# Approximate values from a learned model for possibly hypothetical materials

Task: estimate the ML-r2SCAN+U shifted to the HSE06 gap result for Cr₁₀Ca₂SrO₁₈ in P-3, no. 147.
Answer: ordinary refractive index at 589 nm 2.21

Q: What does ML-HSE06 give for Na3Dy3H2I4Cl6 in P-1 (remark: 4f levels left out)?
A: The estimated minimum vertical gap between the valence and conduction bands is 4.51 eV.